All results below come from a machine-learned surrogate that estimates what the named method would give; none is a calculation or measurement. Some random noise has been added.

At the ML-predicted DFT-r2SCAN level, the solute segregation energy (energy with the dopant at its preferred interface site less that with it in the semiconductor) for an interface between Ru2Si and Ge(110) containing one W atom in an interstitial position (remark: an idealized interface) is about -3.23 eV.
For a system consisting of Mg on a host lattice site at the Si(001) face beneath a layer of a-HfO2 (remark: an idealized interface; a learned potential made the glass), the ML-predicted DFT-r2SCAN best-site segregation energy (interface minus semiconductor interior) is -1.7 eV.
The ML-predicted DFT-r2SCAN value of the interface segregation energy for Hf on Si(110) with interstitial Na at the interface (remark: an idealized interface) is -1.1 eV.
When C at a site normally held by Si at the junction of Ca5Ge3 and Si(001) (remark: an idealized interface) is treated with ML-predicted DFT-r2SCAN, the dopant segregation energy is -0.20 eV.
Turning to an extra Ti atom between lattice sites at the interface of Si(001) with an overlayer of Pb (remark: an idealized interface), the ML-predicted DFT-r2SCAN interfacial dopant segregation energy amounts to -0.99 eV.
The predicted interfacial segregation energy (energy at the preferred interface site, taking the semiconductor interior as zero) for a single Sc interstitial located at the Ge(001)/LaSi boundary (remark: an idealized interface), using ML-predicted DFT-r2SCAN, is about -2.7 eV.
For an interface between Ca5Ge3 (relaxed from COD 1525750) and SiGe(110) containing an extra Ru atom between lattice sites (remark: an idealized interface), the ML-predicted DFT-r2SCAN dopant segregation energy is about -1.48 eV.
For the segregation energy (minimum dopant energy over interface sites minus its energy within the semiconductor) for an interface between BaSi and Si(001) containing S at a site normally held by Si (remark: an idealized interface), the ML-predicted DFT-r2SCAN value is -4.3 eV.
Q: What is the ML-predicted DFT-r2SCAN interface segregation energy (referenced to the dopant inside the semiconductor, negative if the best interface site attracts it) for In at a site normally held by Si at the boundary between Si(111) and a film of BaGe (remark: an idealized interface)? A: -1.4 eV.
In this work, the interfacial dopant segregation energy for interstitial Ta at the plane of contact between Ti2AlC (MAX phase) and SiGe(001) (remark: an idealized interface) at the ML-predicted DFT-r2SCAN level is -3.5 eV.
Checked the ML-predicted DFT-r2SCAN dopant segregation energy (positive if the dopant prefers the semiconductor interior to every interface site) for the WC/Si(111) heterointerface hosting one Sb atom in place of a host Si atom (remark: an idealized interface) and got -0.8 eV.
Density functional theory with ML-predicted DFT-r2SCAN puts the segregation energy (negative when the best interface site is more stable than a site inside the semiconductor) for In on a host lattice site located at the SiGe(001)/La (fcc) boundary (remark: an idealized interface) at -1.27 eV.
When an extra Fe atom between lattice sites at the buried interface of Ni (fcc)-covered Si(001) (remark: an idealized interface) is treated with ML-predicted DFT-r2SCAN, the dopant segregation energy is -2.09 eV.
In ML-predicted DFT-r2SCAN, the dopant segregation energy (positive if the dopant prefers the semiconductor interior to every interface site) associated with an interface between Sn and Si(111) containing substitutional As (remark: an idealized interface) is -0.8 eV.
For reference, the ML-predicted DFT-r2SCAN segregation energy per atom (most stable interface position minus a position inside the semiconductor) for substitutional Bi at the boundary between SiGe(110) and a film of Na (remark: an idealized interface) is -1.9 eV.
For an interface between Ti3Ir and Si(110) containing an interstitial S atom (remark: an idealized interface), the segregation energy per dopant atom expected from ML-predicted DFT-r2SCAN is about -2.21 eV.
With ML-predicted DFT-r2SCAN, the dopant segregation energy (best interface site relative to the semiconductor interior, negative if the interface is preferred) for a substitutional P atom at the plane of contact between ScPt3 (relaxed from COD 1523300) and Si(111) (remark: an idealized interface) is -0.8 eV.
For a system consisting of substitutional Zn at the interface of Si(111) with an overlayer of Zr5Ge3 (remark: an idealized interface), the ML-predicted DFT-r2SCAN bulk-to-interface segregation energy is -2.0 eV.
